orthorhombic PdS2(001) with a fcc Au(111) overlayer by ML-r²SCAN+rVV10 with HSE06 band edges (remark: this method failed a lab check) → electron barrier height 0.31 eV